Compound & Space group & Theory & Shear modulus of elasticity [GPa] \\
\hline
RhAu3Ga3AlTe8 & P2 & ML-r2SCAN+rVV10 & 18.8 \\